| formula | space group | functional | vib. free energy (50 K) [meV atom⁻¹] |
|---|---|---|---|
| Cr2CSe | R-3m | ML-DFT-r2SCAN | 53.2 |